Machine-learning estimates, not calculations

Compound  Symmetry  System  Theory  Remark  Result
α-Al2O3  -  Be-on-Al substitution with a single Ge atom replacing Al as its nearest neighbour  ML-HSE06  -  binding energy associated with Be_Al(-1) + Ge_Al(+1) → Be_Al–Ge_Al(0) 0.72 eV
4H-SiC  P63mc  Bi on C's site next to vanadium (V, which isn't a vacancy) on Si's site  surrogate DFT-HSE06  -  binding energy (positive if they attract) (Bi_C(+1) + vanadium_Si(-1) → Bi_C–vanadium_Si(0)) 1.46 eV
wurtzite AlN  -  Cl replacing a N atom paired with Ge at an Al site  surrogate HSE06  -  fixed-charge binding energy (q = +3) -1.44 eV
GaN  P63mc  Nb migration by the vacancy mechanism, wurtzite, on Ga's site, paired with a vacancy of Ga, charge -1  surrogate HSE06  -  energy barrier for diffusion (excluding formation) 2.79 eV
ferroelectric orthorhombic HfO2  -  La occupying one Hf site in the first coordination shell of a vacancy on the Hf sublattice  ML-estimated HSE06  -  fixed-charge binding energy for La_Hf(-1) + v_Hf(-1) → La_Hf–v_Hf(-2) 0.54 eV
low quartz (SiO2)  -  Be on Si's site next to F on O's site  estimated HSE06  shallow levels aren't counted  ε(+1/0) − E_V 0.77 eV
silicon  -  nearest-neighbour pair of interstitial Si and the N_Si substitutional defect  ML-estimated HSE06  shallow levels aren't counted  thermodynamic +1/-1 level above the valence band 0.66 eV
tetragonal SrTiO3  I4/mcm  gallium in place of one strontium atom beside substitutional bromine on the oxygen sublattice  ML-estimated HSE06  -  binding energy of the complex formed via Br_O(+3) + Ga_Sr(+1) + h⁺ → Br_O–Ga_Sr(+5) 0.59 eV
monoclinic Ga2O3  -  first-neighbour pair formed by a single Mo atom replacing Ga and an empty Ga lattice site  estimated HSE06  shallow levels aren't counted  transition level above valence band (0/-1) 2.72 eV
monoclinic ZrO2  P21/c  C substituting for O and a single In atom replacing Zr side by side  ML-predicted HSE06  -  binding energy of the +2 complex 1.18 eV
h-BN  P63/mmc  complex of As on the N site and interstitial F  ML-HSE06  -  association energy for As_N(0) + F_i(-1) → As_N–F_i(-1) 0.57 eV
alpha-quartz GeO2  P3121  complex of Cd substituting for Ge and substitutional Sb on the Ge site at nearest-neighbour separation  ML-HSE06  shallow levels aren't counted  transition level above valence band (+2/+1) 0.12 eV